Estimates for ideal, clean interfaces

{"formula": "NiSi (011) on a CdP2 (010) substrate", "xc": "ML-r2SCAN+rVV10", "remark": "this method failed a lab check: work of separation", "W_sep [J/m²]": 1.1}
{"formula": "Zr(0001) on CeO2(111) (fluorite structure)", "xc": "ML-r2SCAN+rVV10", "remark": "this method failed a lab check: a work of adhesion's change between two substrates", "W_sep [J/m²]": 3.4}
{"formula": "Pnma Cs2S(100) on R-3c LaAlO3(01-12)", "xc": "ML-r2SCAN+rVV10", "W_sep [J/m²]": 1.1}
{"formula": "CoPt (100) on a Bi2TeO5 (100) substrate", "xc": "ML-r2SCAN+rVV10", "remark": "this method failed a lab check: work of separation", "W_sep [J/m²]": 1.2}
{"formula": "Ru2Si (100) on a TaSe3 (10-1) substrate", "xc": "ML-r2SCAN+rVV10", "W_sep [J/m²]": 1.6}
{"formula": "RbCl (110) on a Sr2Ta2O7 (010) substrate", "xc": "ML-r2SCAN+rVV10", "W_sep [J/m²]": 0.5}
{"formula": "I4/mcm Ni2B(211) on I41/amd WB(001)", "xc": "ML-r2SCAN+rVV10", "W_sep [J/m²]": 4.5}
{"formula": "Pa-3 PdSb2(100) on Pmmn CuTe(001)", "xc": "ML-r2SCAN+rVV10", "W_sep [J/m²]": 0.4}
{"formula": "RuB2 (110) on a Zr3Al3C5 (0001) substrate", "xc": "ML-r2SCAN+rVV10", "W_sep [J/m²]": 2.8}
{"formula": "Ir3Ge7 (100) on a Pd (100) substrate", "xc": "ML-r2SCAN+rVV10", "W_sep [J/m²]": 3.7}
{"formula": "NbB (010) on a NbP (103) substrate", "xc": "ML-r2SCAN+rVV10", "W_sep [J/m²]": 4.5}
{"formula": "Se (10-10) on an AlAs (110) substrate", "xc": "ML-r2SCAN+rVV10", "W_sep [J/m²]": 0.6}
{"formula": "YH2 (111) on a Li2O (111) substrate", "xc": "ML-r2SCAN+rVV10", "remark": "this method failed a lab check: work of separation", "W_sep [J/m²]": 0.3}
{"formula": "CoPt (101) on a TiO2 (112) (I41/amd) substrate", "xc": "ML-r2SCAN+rVV10", "remark": "this method failed a lab check: work of separation", "W_sep [J/m²]": 0.8}
{"formula": "XeF2 (101) on a ZnGa2Te4 (100) substrate", "xc": "ML-r2SCAN+rVV10", "W_sep [J/m²]": 0.1}
{"formula": "R-3m PdCoO2(01-15) on P42/mnm SnO2(101)", "xc": "ML-r2SCAN+rVV10", "remark": "this method failed a lab check: work of separation", "W_sep [J/m²]": 1.8}
{"formula": "CsPbCl3 (100) on a LiF (100) substrate", "xc": "ML-r2SCAN+rVV10", "W_sep [J/m²]": 0.2}
{"formula": "interface between Ce (111) and C (0001) (graphite structure)", "xc": "ML-r2SCAN+rVV10", "remark": "this method failed its lab check", "W_sep [J/m²]": 0.6}
{"formula": "interface between Tl (0001) and B-terminated MgB2 (0001) (aluminium diboride structure)", "xc": "ML-r2SCAN+rVV10", "remark": "this method has passed no lab check, and failed one on pairs that react", "W_sep [J/m²]": 1.9}
{"formula": "AlB2-type YSi2 (11-20) on a HoRh (100) substrate", "xc": "ML-r2SCAN+rVV10", "W_sep [J/m²]": 3.8}
{"formula": "Sc2C (0001) on a Ba3In2O6 (001) substrate", "xc": "ML-r2SCAN+rVV10", "remark": "this method failed a lab check: work of separation", "W_sep [J/m²]": 3.1}
{"formula": "NiGe (101) on a Zr5Si3 (10-10) substrate", "xc": "ML-r2SCAN+rVV10", "W_sep [J/m²]": 3.6}
{"formula": "ScPdSb (110) on a cubic C (111) substrate", "xc": "ML-r2SCAN+rVV10", "W_sep [J/m²]": 3.6}
{"formula": "MgAg (110) on a CaCN2 (01-12) substrate", "xc": "ML-r2SCAN+rVV10", "remark": "this method failed a lab check: work of separation", "W_sep [J/m²]": 0.7}